Estimated by a model fitted to DFT

| Formula | Functional | Remark | Work of separation [J/m²] |
|---|---|---|---|
| R-3m B6O(01-12) on I4/mmm BaO2(001) | surrogate r2SCAN+rVV10 | - | 3.2 |
| P-6m2 WN(0001) on I-42d CuBSe2(110) | surrogate r2SCAN+rVV10 | this method failed a lab check: work of separation | 3.04 |